To the reader: each result here is what a machine-learned model estimates the named functional would give, not a calculation or measurement. Some random noise has been added.

When the ruthenium(0001)/calcium fluoride (111) stack with Zr at 4.5 atoms per nm² between the layers (remark: this method failed a lab check: a work of adhesion's change between two substrates) is treated with ML-r2SCAN+rVV10, the relaxed separation work is about 0.8 J m-2.
System: the lead(001)/lithium niobate (11-20) interface with O at a dose of 2.4e14 cm^-2 (remark: not checked against measurements); functional: ML-DFT-r2SCAN; film-substrate work of separation (including relaxation, with the impurity remaining on the surface where it is more stable): 0.8 J m-2.
Note that the ML-r2SCAN+rVV10 interfacial work of separation for lanthanum oxide (0001) coated with molybdenum(110), with 0.80 ML of H at the boundary (remark: this method failed a lab check: a work of adhesion's change between two substrates) is about 1.0 J m-2.
Checked the ML-r2SCAN+rVV10 interfacial work of separation (both surfaces relaxed, impurity retained by the one that binds it more strongly) for ruthenium(0001) in contact with lead(II) oxide (001) across an interface containing F at a dose of 1.3e15 cm^-2 (remark: this method failed a lab check: a work of adhesion's change between two substrates) and got 1.4 J m-2.
At the ML-r2SCAN+rVV10 level, the work of separation (relaxed separated slabs minus the joined interface, per unit area, with the impurity on its preferred side) for the molybdenum(110)/palladium silicide (10-11) boundary decorated with 0.67 ML of Mg (remark: this method has passed no lab check, and failed one on pairs that react) is about 2.7 J m-2.
